Machine-learning estimates, not calculations

Calculations on the nearest-neighbour configuration of Li substituting for B and substitutional Al on the B site in h-BN [P63/mmc] with ML-predicted HSE06 (remark: shallow levels aren't counted) yield a distance of the -1/-2 level below the conduction band of 2.68 eV.

Calculations on the nearest-neighbour configuration of substitutional Cl on the Si site and the Cl_i defect in 4H-SiC with ML-predicted HSE06 (remark: shallow levels aren't counted) yield a CBM-referenced depth of ε(0/-1) of 0.55 eV.

Calculations on interstitial Cr next to interstitial O in α-Al2O3 with ML-estimated HSE06 (remark: shallow levels aren't counted) yield a 0/-1 thermodynamic level below the CBM of 3.42 eV.

With ML-predicted HSE06, we obtain for a vacant Al site immediately neighbouring As occupying one O site in rhombohedral LaAlO3 (remark: shallow levels aren't counted) a ε(0/-2) measured down from the conduction band edge of 2.67 eV.

Calculations on interstitial Cu next to interstitial H in C [Fd-3m] with surrogate HSE06 (remark: shallow levels aren't counted) yield a transition level below conduction band (0/-1) of 0.01 eV.

With ML-predicted HSE06, we obtain for an O_N substitution next to a carbon interstitial in wurtzite AlN [P63mc] (remark: shallow levels aren't counted) an energy of the +2/+1 transition below the conduction band bottom of 4.19 eV.

With estimated HSE06, we obtain for the V_Ga-Be_i complex in wurtzite GaN (remark: shallow levels aren't counted) a distance of the +1/0 level below the conduction band of 2.59 eV.

Calculations on the As_In-W_Zn pair in InGaZnO4 [P2/m] (an ordered alloy) with ML-estimated HSE06 (remark: shallow levels aren't counted) yield a charge transition level (+3/+2) below the conduction band minimum of 0.85 eV.

Calculations on the 1NN complex of Ca occupying one Hf site with the Ca-on-Hf substitution in monoclinic HfO2 [P21/c] with ML-HSE06 (remark: shallow levels aren't counted) yield a transition level below conduction band (-2/-4) of 3.65 eV.

With ML-estimated HSE06, we obtain for a complex of Te occupying one S site and As substituting for S at nearest-neighbour separation in bulk 2H-MoS2 (remark: shallow levels aren't counted) a distance of the +1/0 level below the conduction band of 1.41 eV.

With ML-predicted HSE06, we obtain for the Ca_Ga-Mg_Ga pair in zinc-blende GaAs (remark: shallow levels aren't counted) a transition level below conduction band (-1/-2) of 1.03 eV.

With ML-HSE06, we obtain for a complex of N substituting for Ge and P substituting for Ge in SiGe, ordered as zinc blende (the real alloy is random) (remark: shallow levels aren't counted) a charge transition level (+2/+1) below the conduction band minimum of 1.1 eV.